Estimates, from a fitted model

# ML-estimated band gap [eV]; ML-estimated shear modulus [GPa]; ML-estimated static permittivity
CsAl<sub>0.79</sub>W<sub>1.21</sub>O<sub>6</sub> | 4.09 30.6 7.7
Sb2Se2.59S0.41 | 1.19 14.8 91
Ge<sub>2</sub>Pd<sub>3</sub>S<sub>8</sub> | 2.06 13.5 8.5
Fe<sub>2</sub>HgSe<sub>0.05</sub>S<sub>2.95</sub> | 0.80 19.3 17.1
Ti<sub>0.95</sub>Hf<sub>0.05</sub>Se<sub>2</sub> | 0.07 23.3 67
Cu<sub>0.881</sub>Ga<sub>5.544</sub>S<sub>0.75</sub>Se<sub>6.825</sub> | 2.00 25.3 10.4
HgCuSeH (Pna2<sub>1</sub>) | 1.48 16.2 16.9
Ga<sub>1.98</sub>Al<sub>0.02</sub>O<sub>3</sub> | 4.97 82 11.1
PbNCl (R-3m) | 2.76 16.0 26.8
Zn0.93In0.05P0.07Se0.95 | 2.36 27.8 9.9
Mg<sub>0.92</sub>Cd<sub>0.08</sub>Cu<sub>2</sub>SnS<sub>4</sub> | 1.63 24.8 9.5
HgRb<sub>6</sub>S<sub>4</sub> | 2.43 8.8 7.8
K<sub>4</sub>Ho<sub>3</sub>Se<sub>15</sub> | 1.77 15.8 11.2
LiGa<sub>0.45</sub>In<sub>0.55</sub>Se<sub>2</sub> | 2.79 16.6 8.5
Nd<sub>0.6</sub>Bi<sub>2.4</sub>S<sub>3</sub>O<sub>2</sub> | 0.96 30.0 104
MnSb<sub>3.2</sub>B<sub>0.8</sub>Br<sub>2</sub>O<sub>6</sub> (P2<sub>1</sub>2<sub>1</sub>2<sub>1</sub>) | 2.63 16.7 12.0
Ba2Gd0.75Dy0.25InSe5 | 2.26 22.2 15.3
NbLiTeO<sub>6</sub> | 3.40 68 21.2
Tl<sub>2</sub>Na<sub>2</sub>SiSe<sub>6</sub> | 1.87 9.0 14.1
Zr0.73O0.27Se2 | 1.19 24.1 14.5
CuHoS<sub>2</sub>O<sub>8</sub> (P2/c) | 3.32 30.1 7.1
Li2Rb2Bi2Se5 | 1.06 13.6 27.6
Ag<sub>3</sub>TiLiS<sub>4</sub> | 2.07 13.2 7.6
La<sub>3</sub>GaCuSe<sub>5.6</sub>S<sub>1.4</sub> | 1.98 28.4 14.7
BaSe<sub>2.76</sub>S<sub>0.24</sub> | 1.72 17.7 12.7
CrMnAsS<sub>4</sub> | 1.37 26.4 14.6
Sr<sub>0.9</sub>Ba<sub>0.1</sub>F<sub>2</sub> | 10.54 33.3 6.7
SnRb<sub>2</sub>I<sub>2</sub>Br<sub>4</sub> | 1.88 5.8 8.2
PbHg<sub>2</sub>O<sub>2</sub> | 1.93 14.0 16.7
ZnGaIn<sub>0.15</sub>Al<sub>0.85</sub>S<sub>4</sub> | 3.70 28.7 8.5
CuYSe<sub>2</sub> | 1.84 26.7 14.0
Ta<sub>3</sub>KSe<sub>2</sub>O<sub>12</sub> | 3.98 36.9 29.7